Estimated by a model fitted to DFT

Task: estimate the surrogate HSE06 result for a nearest-neighbor pair of interstitial lithium and substitutional niobium on the hafnium sublattice in monoclinic HfO2 (space group P21/c).
Answer: binding energy for E_F pinned at mid-gap -0.09 eV

Q: What does ML-predicted HSE06 give for a complex of Cl on the O site and Zn at a Sn site in rutile SnO2?
A: The binding energy of the pair in charge state -1 is 1.87 eV.

Q: What does ML-predicted HSE06 give for the As_C-Li_i pair in diamond?
A: The binding energy (positive if they attract) (As_C(+1) + Li_i(0) → As_C–Li_i(+1)) is 1.02 eV.

Q: What does surrogate HSE06 give for Ge substituting for Ga directly beside substitutional Ga on the As site in cubic GaAs?
A: The pair binding energy (Ga_As(0) + Ge_Ga(+1) → Ga_As–Ge_Ga(+1)) is 0.52 eV.